Surrogate-model predictions

Crystal	Theory	Remark	Separation work [J/m^2]
NbSb₂(201̄) grown on δ-NbN(100)	ML-estimated r²SCAN+rVV10	-	1.3
CuS(0001) grown on TiO₂(100) [P4₂/mnm]	ML-estimated r²SCAN+rVV10	this method failed a lab check: work of separation	0.7
Nb₃Sn(110) grown on Ba₂TiO₄(101̄)	ML-estimated r²SCAN+rVV10	this method failed a lab check: work of separation	1.9
Fm-3m GdSb(100) on Fm-3m BaS(100)	ML-estimated r²SCAN+rVV10	this method failed a lab check: work of separation	1.1
CaMg₂N₂(0001) grown on Ba₂In₂O₅(100)	ML-estimated r²SCAN+rVV10	-	1.5
ScAl₃(100) grown on LaPt₂(100)	ML-estimated r²SCAN+rVV10	-	3.5
Rh₂P(110) grown on CoGa(110)	ML-estimated r²SCAN+rVV10	-	3.7
RbO(011) grown on GaP(100)	ML-estimated r²SCAN+rVV10	-	0.5